Values estimated by a neural network for real and hypothetical materials (not simulated directly).

Calculations on ordered YbTa0.1Nb0.9O4 in P2, #3 with ML-r2SCAN yield a static relative permittivity of 26.7. Calculations on Mn3F8·12H2O in P-1, #2 with ML-r2SCAN+U and HSE06 yield a static relative permittivity of 5.43. Calculations on SrMg25Ni9O35 in P21, #4 with ML-r2SCANh yield a static relative permittivity of 11.5. With ML-r2SCAN, we obtain for ordered KIn0.5Ga0.5O2 in I-4, #82 a static relative permittivity of 9.0.